Surrogate-model predictions

orthorhombic Ba3P4(110)/cubic Ge(100) interface
functional: ML-estimated r2SCAN+rVV10
ideal work of separation: 1.2 J/m²

cubic YP(100)/cubic Cu3Au(100) interface
functional: ML-estimated r2SCAN+rVV10
ideal work of separation: 2.1 J/m²

tetragonal NbGa3(001)/cubic Nb3Au(100) interface
functional: ML-estimated r2SCAN+rVV10
ideal work of separation: 3.8 J/m²

tetragonal MoB(001)/cubic Pt(110) interface
functional: ML-estimated r2SCAN+rVV10
ideal work of separation: 4.7 J/m²

cubic LuRh2(111)/cubic YN(100) interface
functional: ML-estimated r2SCAN+rVV10
remark: this method failed a lab check: work of separation
ideal work of separation: 2 J/m²

tetragonal HgCdTe2(001) [zincblende (100)]/tetragonal MgSb2O6(001) interface
functional: ML-estimated r2SCAN+rVV10
ideal work of separation: 0.6 J/m²

tetragonal Y2BiO2(103)/tetragonal W2B(101) interface
functional: ML-estimated r2SCAN+rVV10
ideal work of separation: 2.3 J/m²

hexagonal ZnS(0001)B/trigonal ZrSe2(0001) interface
functional: ML-estimated r2SCAN+rVV10
ideal work of separation: 0.2 J/m²

cubic Ti3AlC(111)/hexagonal Zr(0001) interface
functional: ML-estimated r2SCAN+rVV10
ideal work of separation: 4.6 J/m²

film of Y(0001) on Ni2B(112) (CuAl2 type)
functional: ML-estimated r2SCAN+rVV10
remark: this method has passed no lab check, and failed one on pairs that react
ideal work of separation: 4 J/m²

film of AgMg(110) on Li2O(110) (antifluorite type)
functional: ML-estimated r2SCAN+rVV10
remark: this method failed a lab check: a work of adhesion's change between two substrates
ideal work of separation: 1.2 J/m²

tetragonal Sn(101)/hexagonal Hf2S(0001) interface
functional: ML-estimated r2SCAN+rVV10
ideal work of separation: 3.2 J/m²

rhombohedral Sb2TeSe2(0001)/tetragonal AgInS2(110) interface
functional: ML-estimated r2SCAN+rVV10
ideal work of separation: 0.3 J/m²

orthorhombic ZrGe2(010)/tetragonal RuO2(100) interface
functional: ML-estimated r2SCAN+rVV10
ideal work of separation: 3.9 J/m²

tetragonal WSi2(001)/tetragonal BaTiO3(100) interface
functional: ML-estimated r2SCAN+rVV10
remark: this method failed a lab check: work of separation
ideal work of separation: 1.8 J/m²

R-3m Ca2PI(0001) on Fd-3m Si(111)
functional: ML-estimated r2SCAN+rVV10
ideal work of separation: 0.6 J/m²

tetragonal Ir3Si(101)/orthorhombic NiSb2(101) interface
functional: ML-estimated r2SCAN+rVV10
ideal work of separation: 2.5 J/m²

K(110) on Nb2C(01−12) (anti-CdI2 structure)
functional: ML-estimated r2SCAN+rVV10
remark: this method has passed no lab check, and failed one on pairs that react
ideal work of separation: 0.8 J/m²

cubic Mo(100)/tetragonal GdVO4(100) interface
functional: ML-estimated r2SCAN+rVV10
remark: this method failed a lab check: work of separation
ideal work of separation: 1.9 J/m²

Cmcm NbB(001) on Cmcm BaZnOS(010)
functional: ML-estimated r2SCAN+rVV10
remark: this method failed a lab check: work of separation
ideal work of separation: 1 J/m²

cubic Ta(110)/tetragonal BaHCl(001) interface
functional: ML-estimated r2SCAN+rVV10
remark: this method failed a lab check: work of separation
ideal work of separation: 0.6 J/m²

film of W(110) on MoB(110) (α-MoB type)
functional: ML-estimated r2SCAN+rVV10
remark: this method has passed no lab check, and failed one on pairs that react
ideal work of separation: 4.7 J/m²

film of Ca(001) on Ru-ended RuSi(111) (caesium chloride type)
functional: ML-estimated r2SCAN+rVV10
remark: this method has passed no lab check, and failed one on pairs that react
ideal work of separation: 2.8 J/m²

I41md NbAs(101) on F-43m TmNiSb(110)
functional: ML-estimated r2SCAN+rVV10
remark: this method failed a lab check: work of separation
ideal work of separation: 2.6 J/m²